Crystal  Theory  Result
interface of InxGa1−xAs (x = 0.3125) with GaAs1−xPx (x = 0.375), strained to In0.625Al0.375As (001)  ML-HSE06 + SOC  predicted band gap E_g of In0.3125Ga0.6875As 0.50 eV
interface of Ge1−xSnx (x = 0.125) with Al0.6875Ga0.3125As0.6875Sb0.3125, strained to GaSb (001)  ML-HSE06 + SOC  predicted band gap E_g of Ge0.875Sn0.125 0.07 eV
GaAs0.125P0.875/Al0.125Ga0.875P on In0.125Al0.875As(001)  ML-HSE06 + SOC  predicted band gap E_g of GaAs0.125P0.875 1.3 eV
interface of Si1−xGex (x = 0.78125) with Si1−xSnx (x = 0.09375), strained to Si0.25Ge0.75 (110)  ML-HSE06 + SOC  predicted band gap E_g of Si0.21875Ge0.78125 0.9 eV
In0.375Al0.3125Ga0.3125P/GaAs0.8125Sb0.1875 on GaAs(001)  ML-HSE06 + SOC  predicted band gap E_g of In0.375Al0.3125Ga0.3125P 2.1 eV
interface of InxGa1−xAs (x = 0.0625) with InAs1−xPx (x = 0.0625), strained to InP (110)  ML-HSE06 + SOC  predicted band gap E_g of In0.0625Ga0.9375As 0.51 eV
interface of In0.125Al0.875As0.875P0.125 with AlAs, strained to Ge (110)  ML-HSE06 + SOC  predicted band gap E_g of In0.125Al0.875As0.875P0.125 1.9 eV
CdSe/Cd0.375Mg0.625Se on Cd0.3125Mg0.6875Se0.5Te0.5(001)  ML-HSE06 + SOC  predicted band gap E_g of CdSe 1.3 eV
interface of Si1−xGex (x = 0.4375) with Si1−xGex (x = 0.1875), strained to Si0.75Ge0.25 (001)  ML-HSE06 + SOC  predicted band gap E_g of Si0.5625Ge0.4375 0.9 eV
Ge/Si0.8125Ge0.1875 on GaAs(110)  ML-HSE06 + SOC  predicted band gap E_g of Ge 0.7 eV
Hg0.625Mg0.375Te/MgTe on CdTe(001)  ML-HSE06 + SOC  predicted band gap E_g of Hg0.625Mg0.375Te 0.7 eV
interface of InxAl1−xAs (x = 0.25) with Cd0.0625Mg0.9375Se0.9375Te0.0625, strained to GaAs0.4375Sb0.5625 (110)  ML-HSE06 + SOC  predicted band gap E_g of In0.25Al0.75As 1.7 eV
interface of InxAl1−xAs (x = 0.0625) with In0.375Ga0.625As0.125Sb0.875, strained to Zn0.125Cd0.875Se (001)  ML-HSE06 + SOC  predicted band gap E_g of In0.0625Al0.9375As 1.4 eV
interface of Al0.0625Ga0.9375As0.9375Sb0.0625 with AlxGa1−xP (x = 0.375), strained to Al0.125Ga0.875P (001)  ML-HSE06 + SOC  predicted band gap E_g of Al0.0625Ga0.9375As0.9375Sb0.0625 1.2 eV
interface of InxGa1−xAs (x = 0.375) with Zn0.9375Mg0.0625S0.125Se0.875, strained to GaAs (110)  ML-HSE06 + SOC  predicted band gap E_g of In0.375Ga0.625As 0.8 eV
interface of In0.375Al0.25Ga0.375Sb with Al0.375Ga0.625As0.4375Sb0.5625, strained to InP (001)  ML-HSE06 + SOC  predicted band gap E_g of In0.375Al0.25Ga0.375Sb 0.6 eV